Learned estimates of DFT results (not first-principles results):

Calculations on Ta-Si-Mg-Ti-O glass (cation ratio Ta:Si:Mg:Ti = 40:40:14:6) with ML-r2SCAN (remark: a learned potential made the glass) yield a predicted E_gap (incl. tail states) of 3.52 eV.

Calculations on Si30.3Al5.4Ta3.1O30.6N30.6 glass with ML-r2SCAN+rVV10 (remark: a learned potential made the glass) yield a formation energy E_f of -1.97 eV per atom.